Estimated by a model fitted to DFT

[ML-estimated HSE06] rock-salt MgO, C on Mg's site next to a vacancy of Mg: neutral complex dissociation energy = 9.28 eV
[surrogate HSE06] hafnon, HfSiO4, extra, interstitial F atom beside As at a Hf site: binding energy for E_F pinned at the valence band's top = -0.01 eV